Machine-learning estimates:

Compound & Symmetry & Case & Theory & Result \\
\hline
orthorhombic HfTi$_{2}$C$_{3}$ & Immm & (012) surface plane & ML-RPBE & energy of oxygen adsorption with the revised Perdew–Burke–Ernzerhof (RPBE) functional 0.1 eV \\
orthorhombic Sr$_{7}$Pt$_{3}$ & Cmc2$_{1}$ & (021) surface plane & ML-BEEF-vdW, on RPBE's structures & adsorption energy ΔE_N calculated with the BEEF-vdW functional -0.4 eV \\
rhombohedral Sc$_{2}$CCl & R$\bar{3}$m & (0001) surface plane & ML-r²SCAN & E$_{ad}$ of S using r²SCAN -2.4 eV \\
orthorhombic Sc$_{2}$Ni$_{2}$Al & Immm & (130) surface plane & an ML model of the study of adsorption in HSE06+D4 (starting from r2SCAN's structures) & HSE06-D4 E$_{ad}$ of O -2.6 eV \\
Nb6Zn8Mo16W3 & P-3m1 & (0001) surface & an ML model of the study of adsorption in HSE06+D4 (starting from r2SCAN's structures) & ΔE$_{ads}$(CO) at the HSE06-D4 level -1.3 eV \\
orthorhombic CrReB$_{4}$ & Pmma & (001) surface plane & ML-RPBE & energy of oxygen adsorption with the revised Perdew–Burke–Ernzerhof (RPBE) functional -0.6 eV \\
hexagonal MoReSi$_{2}$ & P$\bar{6}$m2 & (0001) surface plane & ML-RPBE & energy of hydrogen adsorption with the revised Perdew–Burke–Ernzerhof (RPBE) functional -0.5 eV \\
rhombohedral Hf$_{4}$P$_{3}$ & R3m & (10$\bar{1}$4) surface plane & ML-RPBE & energy of sulfur adsorption with the revised Perdew–Burke–Ernzerhof (RPBE) functional -3.3 eV \\